Values estimated by a neural network for known or invented materials (not calculations).

AgInS2 (101) [I-42d] on a RuSi (110) [P2_13] substrate | ML-r²SCAN+rVV10 with HSE06 band edges | valence offset (film less substrate): -0.87 eV
YNbO4 (22-1) [C2/c] on an Al2TiO5 (010) [Cmcm] substrate | ML-r²SCAN+rVV10 with HSE06 band edges | valence offset (film less substrate): 0.10 eV
BaSiF6 (11-20) [R-3m] on a SiC2N4 (111) [Pn-3m] substrate | ML-r²SCAN+rVV10 with HSE06 band edges | valence offset (film less substrate): -3.72 eV
Ba2ZrS4 (001) [I4/mmm] on an InSe (0001) [P6_3/mmc] substrate | ML-r²SCAN+rVV10 with HSE06 band edges | valence offset (film less substrate): 0.51 eV
ZnIn2Te4 (100) [I-4] on an AlInAs2 (001) [P-4m2] [zincblende (100)] substrate | ML-r²SCAN+rVV10 with HSE06 band edges | valence offset (film less substrate): -0.62 eV
BaTe (100) [Fm-3m] on an AlSb (110) [F-43m] substrate | ML-r²SCAN+rVV10 with HSE06 band edges | valence offset (film less substrate): -0.81 eV
CdTe (110) [F-43m] on a Ho2O3 (100) [Ia-3] substrate | ML-r²SCAN+rVV10 with HSE06 band edges (remark: 4f levels left out) | valence offset (film less substrate): 2.11 eV
Na2O (111) [Fm-3m] on a Bi2SiO5 (110) [Cmc2_1] substrate, coincidence cell 2 | ML-r²SCAN+rVV10 with HSE06 band edges | valence offset (film less substrate): 0.78 eV